Q: What does ML-HSE06 give for Li2Hf15Te15 (No. 166)?
A: The estimated band gap is 0.00 eV.

Q: What does ML-r²SCAN give for the neutral Ga vacancy in Ga2ZrO5 (No. 14) (Ga-rich limit)?
A: The formation energy is 8.54 eV.

Q: What does ML-r2SCAN+rVV10 give for MgPtIn (Pnma)?
A: The estimated band gap is 0.00 eV.

Task: estimate the ML-r²SCAN result for AuCrGeSe3 (No. 63).
Answer: bulk modulus 56 GPa

Q: What does ML-r2SCAN+U give for Bi2CoTiO6 (No. 14)?
A: The mean electron effective mass is 1.30 m_e.

Task: estimate the ML-HSE06 result for Ti2GeMo(PO4)6 (No. 146).
Answer: electronic permittivity 3.22

Q: What does ML-r2SCAN+rVV10 with HSE06 band edges give for BaO(100) covered by NiAl(110) (remark: this method failed a lab check)?
A: The electron barrier is 0.55 eV.

Task: estimate the ML-r²SCAN result for MnAl2FeO5 (P4/nmm).
Answer: formation energy -2.55 eV/atom